Estimates, from a fitted model

Columns: ML-estimated band-gap energy [eV]; ML-estimated Debye temperature [kelvin]
CsScSe3Zn: 2.1 196
TiGe2Se6: 1.1 192
Na3AuCl6: 2.1 180
LiO5Pr3: 4.6 386
Al2Ba3PSb3: 1.0 212
Cs4HgSe4HO0.25S0.25: 1.8 114
Ga0.95Hg0.05Sb0.88Te0.12: 0.67 248
Cl7Rb3Tc: 2.1 164
Br3H4HgP: 3.4 132
CoSn0.1Sb1.9: 0.14 332
Pb0.1Ru0.9SbS: 0.71 368
K1.9Na0.1O: 3.0 295
ClS4Te3: 1.7 168
Pb0.81Sn0.19S [Pnma, #62]: 1.2 194
F2Se5Zn6: 2.5 256
S4SnSrZn: 2.9 257